Estimated by a model fitted to DFT

Q: What does ML-hybrid DFT (HSE06) give for Lu on Al's site next to Mg on Al's site in alpha-Al2O3 [R-3c]?
A: The binding energy of the complex for Lu_Al⁰ + Mg_Al⁻ → (Lu_Al–Mg_Al)⁻ (isolated defects minus complex) is 0.03 eV.

Q: What does surrogate hybrid DFT (HSE06) give for a Nb atom occupying a Mo lattice site next to a Mo-site vacancy in 2H-molybdenum disulfide?
A: The binding energy of the complex for E_F at the VBM (isolated defects minus complex) is 0.34 eV.

Task: estimate the surrogate hybrid DFT (HSE06) result for Bi on Si's site next to a vacancy of Ge in zinc-blende SiGe [F-43m] (an ordered alloy).
Answer: binding energy of the complex for Bi_Si⁺ + V_Ge²⁻ → (Bi_Si–V_Ge)⁻ (isolated defects minus complex) 2.2 eV

Q: What does ML-predicted DFT (r2SCAN) give for diffusion of interstitial Ta in tetragonal zirconia [P42/nmc] (singly positive)?
A: The migration barrier is 1.94 eV.

Task: estimate the estimated hybrid DFT (HSE06) result for a Fe atom occupying a Hf lattice site next to a Zr atom occupying a Hf lattice site in monoclinic hafnium oxide [P21/c] (remark: shallow levels aren't counted).
Answer: (0/-) charge transition level above the VBM 1.14 eV

Task: estimate the ML-estimated hybrid DFT (HSE06) result for an O atom occupying a C lattice site next to a Sc atom occupying a C lattice site in 3C-silicon carbide (remark: shallow levels aren't counted).
Answer: (0/-) charge transition level below the CBM 0.04 eV

Task: estimate the ML-estimated hybrid DFT (HSE06) result for a P atom occupying a N lattice site next to a N-site vacancy in AlN (aluminum nitride).
Answer: binding energy of the complex for P_N⁰ + V_N⁺ → (P_N–V_N)⁺ (isolated defects minus complex) 0.39 eV

Task: estimate the ML-predicted hybrid DFT (HSE06) result for a Se atom occupying an O lattice site next to a Be interstitial in A-lanthanum oxide.
Answer: binding energy of the complex for neutral defects (isolated defects minus complex) 0.36 eV

Task: estimate the estimated hybrid DFT (HSE06) result for F on As's site next to Mg on Ga's site in zinc-blende GaAs [F-43m] (remark: shallow levels aren't counted).
Answer: (+/0) charge transition level above the VBM 0.95 eV

Task: estimate the ML-predicted hybrid DFT (HSE06) result for a Ge atom occupying an In lattice site next to a Li atom occupying an In lattice site in bixbyite indium oxide.
Answer: binding energy of the complex for Ge_In⁺ + Li_In⁻ → (Ge_In–Li_In)⁰ (isolated defects minus complex) 0.69 eV

Task: estimate the ML-predicted hybrid DFT (HSE06) result for a vacancy of Si next to interstitial F in alpha-quartz SiO2 [P3221].
Answer: binding energy of the complex for V_Si⁰ + F_i⁺ → (V_Si–F_i)⁺ (isolated defects minus complex) 2.89 eV

Task: estimate the ML-predicted hybrid DFT (HSE06) result for a Si atom occupying an In lattice site next to a Ta atom occupying a Ga lattice site in InGaZnO4 (IGZO) [P2/m] (an ordered alloy).
Answer: binding energy of the complex for Si_In⁺ + Ta_Ga²⁺ → (Si_In–Ta_Ga)³⁺ (isolated defects minus complex) -0.26 eV